amorphous Si12B28H41N19 at 2.449 g/cm³ was studied in ML-r2SCAN+rVV10 (remark: a learned potential made the glass), where its elastic modulus equals 233 GPa. Within ML-r2SCAN+rVV10, amorphous Te52Al48 oxide (remark: a learned potential made the glass) is found to have an elastic modulus of 67 GPa. Within ML-r2SCAN+rVV10, amorphous H0.53C0.47 (2.084 g/cc) (remark: a learned potential made the glass) is found to have an elastic modulus of 204 GPa. amorphous Nb0.54Ti0.4Si0.06O2.27 was studied in ML-r2SCAN+rVV10 (remark: a learned potential made the glass), where its elastic modulus equals 84 GPa. amorphous Ti0.84Al0.16O1.92 was studied in ML-r2SCAN+rVV10 (remark: a learned potential made the glass), where its elastic modulus equals 130 GPa. amorphous Ca63Mg25La12 was studied in ML-r²SCAN (remark: a learned potential made the glass; the modulus is about 15% above a fully relaxed glass's), where its elastic modulus equals 20.1 GPa. amorphous H57Ni43 (2.279 g/cc) was studied in ML-r2SCAN+rVV10 (remark: a learned potential made the glass), where its elastic modulus equals 154 GPa. amorphous Si0.68H0.19N0.13 (2.498 g/cc) was studied in ML-r2SCAN+rVV10 (remark: a learned potential made the glass), where its elastic modulus equals 124 GPa. Within ML-r²SCAN, amorphous B16Cu10Si13Zr61 (remark: a learned potential made the glass; the modulus is about 15% above a fully relaxed glass's) is found to have an elastic modulus of 108 GPa. Within ML-r2SCAN+rVV10, amorphous Si0.7Ba0.2La0.1OxNy (N/(N+O) = 0.45) (remark: a learned potential made the glass) is found to have an elastic modulus of 93 GPa. amorphous Zr0.3Hf0.29Al0.25Nb0.16O1.955 was studied in ML-r2SCAN+rVV10 (remark: a learned potential made the glass), where its elastic modulus equals 134 GPa. Within ML-r2SCAN+rVV10, amorphous Bi0.61Ta0.34Mg0.05O1.815 (remark: a learned potential made the glass) is found to have an elastic modulus of 61 GPa.